Formula; Symmetry; Method; Result
orthorhombic intermetallic LaCoMg₂ (100); Cmcm, #63; ML-r²SCAN; work function φ 3.2 eV
tetragonal intermetallic Mg₂Zn₉Pt₆Au₂; P-42m, #111; ML-r²SCAN; predicted band gap 0.0 eV